Predictions of a model fitted to DFT for known or invented materials (not first-principles results).

Formula & Space group & Method & Mean electron effective mass [m_e] \\
\hline
CuLu2(NbO4)3 & C2/c & ML-r²SCAN+U & 5.9 \\
KNa6MgScCl12 & Fm-3m & ML-r²SCAN+rVV10 & 19.1 \\
Sn2CrHfO6 & I41/acd & ML-r²SCAN+U & 0.60 \\
PbMg2F12 & P2/c & ML-r²SCAN+rVV10 & 2.57 \\
C6H14AtNO3Zn & P-1 & ML-r²SCAN+rVV10 & 1.85 \\
SrEuH2Cl2 & P4mm & ML-DFT-r2SCAN & 0.62 \\
Ca3GeCoO6 & P-1 & ML-r²SCAN+U & 4.4 \\
NaSr2ReO6 & Fm-3m & ML-DFT-r2SCAN & 1.12 \\
FrAgF4 & Immm & ML-DFT-r2SCAN & 4.3 \\
C22H18Br2N2O8 & C2/m & ML-r²SCAN+rVV10 & 5.7 \\
C17H14Cu2I2NP & P-1 & ML-r²SCAN+rVV10 & 5.9 \\
CsLiSeO4 & P31c & ML-DFT-r2SCAN & 0.61 \\
Sn2Al2O8·H2O & C2/c & ML-r²SCAN+rVV10 & 0.42 \\
AlAsSe & Pnna & ML-r²SCAN+rVV10 & 0.47 \\
AlIn2Ge3Au3S9 & I-42m & ML-r²SCAN+rVV10 & 0.33 \\
C10H18YO5 & P-1 & ML-r²SCAN+rVV10 & 9.0 \\
In2HfSe5 & Pnma & ML-DFT-r2SCAN & 0.35 \\
Sc3BI2F10 & Cm & ML-DFT-r2SCAN & 6.7 \\
Pb6CaTeO10 & C2221 & ML-DFT-r2SCAN & 0.75 \\
Y2CClF & P3m1 & ML-r²SCAN+rVV10 & 0.58 \\
Mn13Cd2Tc3Cl42 & C2 & ML-r²SCAN+U+rVV10 & 16.4 \\
MgSn2O3 & Amm2 & ML-r²SCAN+rVV10 & 0.40 \\
RbKCoBr4 & P21/m & ML-r²SCAN+U+rVV10 & 30 \\
Hf2SiN4 & C2/m & ML-DFT-r2SCAN & 0.64 \\
BeAl2C2 & P-3m1 & ML-DFT-r2SCAN & 0.35 \\
Rb6Pa3In2I18Cl2 & Fm-3m & ML-r²SCAN+rVV10 & 7.1 \\
Cs2HfI2Br2Cl2 & Imm2 & ML-r²SCAN+rVV10 & 1.84 \\
MnTi3O8 & P-1 & ML-DFT-r2SCAN & 3.7 \\
BaZrSe2S & P3 & ML-r²SCAN+rVV10 & 0.45 \\
AcScHfO5 & C2/c & ML-DFT-r2SCAN & 0.71 \\
KTl2RaF5 & Immm & ML-DFT-r2SCAN & 0.65 \\
K2Cr2SbS6 & C2/m & ML-DFT-r2SCAN & 2.58 \\